Machine-learning estimates, not calculations

Q: What does ML-predicted r2SCAN+rVV10 give for a cubic TaN(100)/CaCd$_{2}$P$_{2}$(0001) stack (remark: this method failed a lab check: work of separation)?
A: The work of separation is 0.97 J/m².